* TaGaPtZn (F-43m): ML-DFT (r2SCAN) ħω_p 2.32 eV
* K2MgZn3F12 (R-3m): ML-r²SCAN, from the Fermi surface direction-averaged plasma frequency 1.21 eV
* Ta3BC2 (I4/mmm): ML-DFT (r2SCAN) ħω_p 6.13 eV
* Sc2MgIr4Zn (P4/mmm): ML-DFT (r2SCAN) ħω_p 6.26 eV